Machine-learning estimates, not calculations

Formula  Space group  Case  Theory  Remark  Result
wurtzite GaN  P63mc  K_Ga-Sr_Ga complex  estimated HSE06  -  defect-pair binding energy for K_Ga(0) + Sr_Ga(-1) → K_Ga–Sr_Ga(-1) 0.67 eV
4H-SiC  -  carbon in place of one silicon atom paired with interstitial manganese  ML-HSE06  -  binding energy (positive if they attract) (C_Si(0) + Mn_i(+2) → C_Si–Mn_i(+2)) 1.96 eV
zinc-blende BAs  -  nearest-neighbor pair of a potassium atom at an interstitial site and a P_B substitution  ML-predicted HSE06  shallow levels aren't counted  ε(+3/+2) above the valence band maximum 0.32 eV
ZrO2  P42/nmc  vanadium migration by the interstitial mechanism, tetragonal, charge +2  ML-estimated DFT-r2SCAN  -  migration barrier 2.29 eV
α-Al2O3  -  Fe at an Al site next to an Y_Al substitution  ML-estimated HSE06  -  reaction energy gain for Fe_Al(+1) + Y_Al(0) → Fe_Al–Y_Al(+1) 0.34 eV
hexagonal La2O3  P-3m1  single B atom replacing La immediately neighbouring an empty La lattice site  estimated HSE06  shallow levels aren't counted  E(0/-1) − E_VBM 1.19 eV
ceria (CeO2)  Fm-3m  F_O-V_Ce complex  ML-estimated HSE06  -  binding energy (positive if they attract) (between neutral defects) 2.75 eV
monoclinic HfO2  P21/c  W on the Hf site next to interstitial K  ML-predicted HSE06  -  complex binding energy, W_Hf(-3) + K_i(0) → W_Hf–K_i(-3) 1.29 eV
zinc-blende ZnSe  -  Ti_Zn substitution paired with a vacant selenium site  ML-predicted HSE06  -  binding energy (positive if they attract) (Ti_Zn(0) + v_Se(-2) → Ti_Zn–v_Se(-2)) 0.94 eV
cubic BN  -  Sn on B's site next to Sr on B's site  estimated HSE06  -  energy released by the reaction Sn_B(-1) + Sr_B(-1) → Sn_B–Sr_B(-2) 0.23 eV
beta-Ga2O3  C2/m  Nb on the Ga sublattice next to Mo occupying one Ga site  surrogate HSE06  -  binding energy (positive if they attract) (Fermi level at mid-gap) -0.58 eV
WSe2  -  Hf_i, q = 0, bulk 2H  ML-HSE06  -  migration enthalpy 1.73 eV
quartz-type GeO2  -  Hf on Ge's site next to Ti on Ge's site  ML-HSE06  -  reaction energy gain for Hf_Ge(0) + Ti_Ge(0) → Hf_Ge–Ti_Ge(0) 0.05 eV
α-quartz SiO2  -  extra, interstitial Na atom beside a Re_Si substitution  ML-HSE06  -  binding energy when E_F lies at the valence band's top -2.08 eV
Rh  -  vacancy-mediated Re_Rh (V_Rh partner), fcc  ML-estimated r2SCAN  -  long-range migration barrier 1.94 eV
zircon-type ZrSiO4  -  P_Si-Mn_i complex  ML-estimated HSE06  shallow levels aren't counted  ε(+3/+2) − E_V 2.6 eV
diamond cubic Si  -  interstitial C next to interstitial Cu  estimated HSE06  shallow levels aren't counted  +1/0 level, VBM-referenced 0.45 eV
bixbyite In2O3  -  first-neighbour pair formed by La at a site normally held by In and the S-on-O substitution  estimated HSE06  -  binding energy with the Fermi level at mid-gap 0.16 eV
zinc-blende ZnTe  -  F on Te's site next to interstitial Be  ML-estimated HSE06  -  defect-pair binding energy for F_Te(+1) + Be_i(+2) → F_Te–Be_i(+3) -0.24 eV
β-Si3N4  -  complex of I replacing a N atom and a H atom at an interstitial site  surrogate HSE06  -  stabilization energy of the pair in I_N(+2) + H_i(-1) → I_N–H_i(+1) 2.47 eV
Hf0.5Zr0.5O2 in hafnia's polar orthorhombic form, with Hf and Zr in alternate (001) planes  -  interstitial N atom immediately neighbouring an interstitial O atom  surrogate HSE06  shallow levels aren't counted  E_C − ε(+3/+2) 4.13 eV
bixbyite Y2O3  -  Lu on Y's site next to interstitial Be  ML-predicted HSE06  shallow levels aren't counted  energy of the +2/0 transition above the valence band top 4.35 eV
wurtzite BeO  -  nearest-neighbor pair of a K_Be substitution and substitutional F on the O sublattice  ML-estimated HSE06  shallow levels aren't counted  ε(+1/0) measured down from the conduction band edge 8.36 eV
germanium  -  N_Ge-Na_i pair  estimated HSE06  -  binding energy (positive if they attract) (between neutral defects) 1.28 eV